Surrogate-model predictions for real and hypothetical materials (not first-principles results).

| Formula | Space group | Case | Theory | Remark | Result |
|---|---|---|---|---|---|
| amorphous 61.1SiO2–29.2Al2O3–9.7P2O5 (mol%) | - | - | ML-r2SCAN with HSE06's shift | a learned potential made the glass; this method failed a lab check | estimated Tauc gap 6.71 eV |
| ScHfI7 | P21/c | - | ML-r2SCAN+rVV10 | - | formation energy from the elements -1.21 eV/atom |
| amorphous Ge22Sn11Si11Te56 | - | - | ML-r2SCAN+rVV10 | a learned potential made the glass | energy of formation from the elements 0.00 eV/atom |
| CaHfO2 | R-3m | - | ML-DFT-r2SCAN | - | intrinsic resistivity at 300 K 32.6 micro-ohm cm |
| Zn(10-10) contact to 1L-MoSi2N4 | - | - | ML-r2SCAN+rVV10 with HSE06 band edges | this method failed a lab check | n-type barrier height 0.55 eV |
| orthorhombic MgS5Y2Zn (100) surface | Cmc2_1, no. 36 | from the bulk band edges | ML-DFT-HSE06 | - | ionization potential 5.90 eV |
| Ag3BMo4Se2S12 | P-3m1 | - | ML-DFT-r2SCAN | - | static dielectric constant 8.5 |
| MoCd on amorphous HfO2 | - | - | ML-DFT-r2SCAN | a learned potential made the glass; this method failed a lab check | effective work function of the metal on the dielectric 3.80 eV |
| RhTe2 contact to 1L-Sb2Te3 | - | - | ML-r2SCAN+rVV10 with HSE06 band edges | this method failed a lab check | n-type barrier height 0.24 eV |
| triclinic Dy2HfO5 | P-1, no. 2 | - | ML-DFT-r2SCAN | - | electron effective mass m* 0.83 m_0 |
| triclinic Al2MgSTe3 | P1, no. 1 | - | ML-DFT-HSE06 | - | estimated band gap E_g 2.94 eV |
| Fm-3m Mg2Si(110) on I-42m Cu2BeSnSe4(001) | - | - | ML-r2SCAN+rVV10 with HSE06 band edges | - | ΔE_v (Mg2Si relative to Cu2BeSnSe4) 0.35 eV |
| orthorhombic Au3CuFe2Hf2 | Pmm2, no. 25 | - | ML-DFT-r2SCAN | - | Drude plasma energy ħΩ_p 3.27 eV |
| TiNiLaAl | F-43m | - | ML-DFT-r2SCAN | - | Drude plasma energy ħΩ_p 2.27 eV |
| trigonal PSeV2 | P-3, no. 147 | - | ML-r2SCAN+rVV10 | without LO-TO splitting | maximum zone-center phonon frequency (no LO-TO splitting) 396 1/cm |
| tetragonal PtZn2 | I4/mcm, no. 140 | - | ML-r2SCAN+rVV10 | - | bulk modulus B_0 158 GPa |
| Sr2ZrZn2 | R-3 | (10-11) surface | ML-RPBE | - | E_ads(N) from RPBE -1.57 eV |
| junction between Ca0.5Pb0.5TiO3 and SrSnO3 (substrate: SrTiO3(001)) | - | - | an ML model of a dielectric-dependent hybrid with spin–orbit coupling | this method failed a lab check | ΔE_c (SrSnO3 relative to Ca0.5Pb0.5TiO3) 0.31 eV |
| junction between In0.6875Al0.25Ga0.0625P and GaAs (substrate: In0.4375Ga0.5625P(001)) | - | - | ML-HSE06 with spin–orbit coupling | this method failed a lab check | ΔE_c (GaAs relative to In0.6875Al0.25Ga0.0625P) -0.20 eV |
| tetragonal GeP3RbSiSn | I4/m, no. 87 | - | ML-r2SCAN+rVV10 | - | shear elastic modulus 12.2 GPa |
| GaN/a-Hf0.8Al0.2O1.9 interface | - | - | ML-r2SCAN with hybrid band edges | a learned potential made the glass; this method failed a lab check | ΔE_c (Hf0.8Al0.2O1.9 relative to GaN) 2.03 eV |
| triclinic Ba2F10Li2Pt | P1, no. 1 | - | ML-DFT-r2SCAN | - | electron effective mass m* 11.3 m_0 |
| TiN(110) contact to 1L-MoSSe (S side down) | - | - | ML-r2SCAN+rVV10 | - | unrelaxed work of separation W_sep 1.40 J m⁻² |
| tetragonal Ge2LaNd3O10 | P-4, no. 81 | - | ML-DFT-HSE06 | - | high-frequency dielectric constant 3.74 |
| V | P63/mmc | dilute Zn solute | ML-DFT-r2SCAN | - | solution energy E_sol (elemental solute reference) -0.06 eV |
| two-layer CTe | - | - | ML-r2SCAN+rVV10 | this method failed a lab check | interlayer separation energy 0.294 J m⁻² |
| cubic AlO6SbSr2 | Fm-3m, no. 225 | - | ML-DFT-HSE06 | - | high-frequency dielectric constant 3.56 |
| monoclinic CoNaNbO4 | P2_1/m, no. 11 | - | ML-HSEsol | - | formation energy from the elements -2.24 eV/atom |
| KTa0.75Nb0.25O3/K0.5Ag0.5Ta0.75Sb0.25O3 on CaZrO3(001) | - | - | an ML model of a dielectric-dependent hybrid with spin–orbit coupling | this method failed a lab check | ΔE_c (K0.5Ag0.5Ta0.75Sb0.25O3 relative to KTa0.75Nb0.25O3) 0.41 eV |
| Ti3GeO8 | Immm | Al on Ge's site | ML-r2SCAN with HSE06 band edges | further charges may be stable | acceptor level (0/−) above E_v 0.39 eV |
| triclinic ordered Sn0.5Ge0.5RhF7 (010) surface | P-1, no. 2 | - | ML-r2SCAN+rVV10 | - | γ_surf 0.54 J m⁻² |
| rhombohedral ClNP | R3m, no. 160 | - | ML-r2SCAN+rVV10 | - | bulk modulus B_0 32.8 GPa |